Crystal, Symmetry, Case, Functional, Result
CsRbBi6Te2PdBr18, "Pnma, orthorhombic", -, ML-DFT-HSE06, predicted energy band gap 1.9 eV
PbCs6F8, "R-3, rhombohedral", -, ML-PBE0, electronic dielectric constant 2.3
Mg2SnSb4Se10, C2, -, ML-DFT-HSE06, predicted energy band gap 0.9 eV
TiGeSO3, "P21/c, monoclinic", calculated at 300 K, ML-r2SCAN+rVV10, monoisotopic lattice thermal conductivity 6 W/(m K)